## tetragonal TlBa2TaO6 [I4/m], temperature: 300
ML-r2SCAN results
mean lattice thermal conductivity with one isotope of each element at 300 K by the Boltzmann equation in r2SCAN: 1.89 W/(m K)